# Predictions of a model fitted to DFT for possibly hypothetical materials (not calculations)

[ML-r²SCAN with HSE06 band edges] AgGeSbO₅ in C2/c, N replacing O (NO), in the growth that favours it most (remark: further charges may be stable): defect formation energy E^f for a mid-gap Fermi level = 3.7 eV
[ML-r²SCAN+rVV10 with HSE06 band edges] PtF₄ (100) grown on Cu₃TaSe₄ (110): valence band offset ΔEv (positive if lower in Cu₃TaSe₄) = -1.4 eV
[ML-r²SCAN+rVV10] a-Nb₀.₄₈Ti₀.₃₇La₀.₁₅O₂.₁₇ (remark: a learned potential made the glass): mass per unit volume = 4.7 g/cm^3
[ML-r²SCAN] BaBF5 in P21: bulk modulus B0 = 35 GPa
[ML-r²SCAN] W₃As₄Se₁₂ (10-10) in P31m: ionization potential (IP) = 5.1 eV
[ML-r²SCAN] AgZn₅Al₆ in Cmmm: plasma energy = 9.4 eV
[ML-r²SCAN] Rb₂Al₃AgHg₆Te₁₂ in P-6: formation enthalpy = -0.5 eV/atom
[ML-r²SCAN+rVV10] La2O3-SiO2 glass (molar ratio 70.9:29.1) (remark: a learned potential made the glass): elastic modulus (E) = 78 GPa
[ML-r²SCAN] a-Si₀.₅₁Y₀.₂₉Ti₀.₁₂Sr₀.₀₈O₁.₇₇ (remark: a learned potential made the glass): energy of formation per atom = -3.3 eV/atom
[ML-r²SCAN] Cu2AuTe3 in Cmcm: predicted band-gap energy = 0.0 eV
[ML-r²SCAN] Li2Ge2O5 in Imm2, (010) surface: ionization potential (IP) = 6.1 eV
[ML-r²SCAN+rVV10] amorphous boron silicon titanium oxynitride (Si/(B+Si+Ti) = 0.18, Ti/(B+Si+Ti) = 0.09, N/(N+O) = 0.12) (remark: a learned potential made the glass): ΔE_form = -2.4 eV/atom
[ML-r²SCAN, quasi-harmonic to first order] ordered GeTe₀.₇₅Se₀.₂₅ in P-1: mean linear thermal expansion coefficient at room temperature from r2SCAN = 14 ×10⁻⁶ K⁻¹
[ML-HSE06 with spin–orbit coupling] AlSb/InAlP (In content 56.25%) heterostructure grown on InP(001) (remark: this method failed a lab check): valence band offset ΔEv (positive if lower in In₀.₅₆₂₅Al₀.₄₃₇₅P) = 1.0 eV
[ML-r²SCAN] Cu, dilute Bi dopant: solution energy relative to the elemental solute = 1.9 eV
[ML-r²SCAN+rVV10] BaTiSe3 in P63/mmc, (10-10) surface: vacuum work function = 4.4 eV
[ML-r²SCAN+rVV10] KPrSb₃AsS₈ in R-3m: bulk modulus B0 = 32 GPa
[ML-r²SCAN+rVV10 with HSE06 band edges] Al (110) on a Cu₂SiS₃ (010) substrate (remark: this method failed a lab check): electron barrier height = 1.5 eV
[ML-r²SCAN] AgZn₂F₅ in Cmcm: elastic shear modulus = 20 GPa
[ML-r²SCAN] amorphous SiO₂/HfO₂ stack with an oxide layer whose cations are 75% cerium and 25% molybdenum (remark: a learned potential made the glass; this method failed a lab check; the HfO2 is largely crystalline): threshold voltage shift = -0.47 V
[ML-HSE] LiTi₄N₅ in I4/m: formation enthalpy = -1.7 eV/atom
[ML-HSE] NaSnO₃ in Pnma: predicted band-gap energy = 1.5 eV
[ML-r²SCAN on a learned potential's paths] Y4C3 in I-43d, Y migration by the vacancy mechanism, charge: 3, path: the easiest: migration energy = 0.8 eV
[ML-r²SCAN+rVV10] ordered Hg₀.₅Cd₀.₅Te in I-42d: CBM effective mass = 0.05 m_0